# Output of a DFT surrogate for possibly hypothetical materials (not calculations)

With ML-r²SCAN, we obtain for tetragonal LaPtGe2 (I41/amd) a colour CIELAB (L*) of 74.5.
Calculations on cubic YBe13 (Fm-3c) with ML-r²SCAN yield a colour CIELAB (L*) of 74.1.
Calculations on monoclinic La3In3GaAg8Sn2 (Pm) with ML-r²SCAN yield a colour CIELAB (L*) of 79.5.
Calculations on tetragonal Nb4MoCr5 (P4/mmm) with ML-r²SCAN yield a colour CIELAB (L*) of 81.6.
Calculations on orthorhombic CeCoAl4 (Pmma) with ML-r²SCAN yield a colour CIELAB (L*) of 79.0.
Calculations on cubic TaSPtCu (F-43m) with ML-r²SCAN yield a colour CIELAB (L*) of 72.5.
With ML-r²SCAN, we obtain for tetragonal LaNi2Ca2 (P4/nmm) a colour CIELAB (L*) of 78.8.
With ML-r²SCAN, we obtain for cubic TiMgFeAl (F-43m) a colour CIELAB (L*) of 75.8.
Calculations on tetragonal CaNi2P2 (I4/mmm) with ML-r²SCAN yield a colour CIELAB (L*) of 70.6.
With ML-r²SCAN, we obtain for orthorhombic BAu3Al2 (Cmmm) a colour CIELAB (L*) of 82.8.
Calculations on trigonal Y6Mn2Sn3N2O3 (P-3m1) with ML-r²SCAN yield a colour CIELAB (L*) of 70.4.
Calculations on V3Pt (Immm) with ML-r²SCAN yield a colour CIELAB (L*) of 82.9.
Calculations on Sr3Ag3Zn (Cmcm) with ML-r²SCAN yield a colour CIELAB (L*) of 86.9.
With ML-r²SCAN, we obtain for orthorhombic Sc4Rh12P (Pcca) a colour CIELAB (L*) of 79.3.
With ML-r²SCAN+rVV10, we obtain for BaLaRh2 (P63mc) a colour CIELAB (L*) of 74.9.
With ML-r²SCAN, we obtain for Sr2AgAl3 (R-3m) a colour CIELAB (L*) of 82.8.
Calculations on Hf7Ta9Ir7WAu8 (Amm2) with ML-r²SCAN yield a colour CIELAB (L*) of 77.8.
Calculations on tetragonal Sc3Ca (P4/mmm) with ML-r²SCAN yield a colour CIELAB (L*) of 77.8.
With ML-r²SCAN, we obtain for monoclinic Ag5ZnAl6 (C2/m) a colour CIELAB (L*) of 88.5.
With ML-r²SCAN, we obtain for orthorhombic Sc3GaS2 (Immm) a colour CIELAB (L*) of 73.5.
Calculations on orthorhombic Mg2RuIrP2 (Ibam) with ML-r²SCAN yield a colour CIELAB (L*) of 67.0.
With ML-r²SCAN, we obtain for tetragonal Ba2PtAu3Cu4 (P-4m2) a colour CIELAB (L*) of 77.0.
With ML-r²SCAN, we obtain for hexagonal NbVMo2B4 (P-6m2) a colour CIELAB (L*) of 76.9.
Calculations on tetragonal MgNbNi2 (P4/mmm) with ML-r²SCAN yield a colour CIELAB (L*) of 78.1.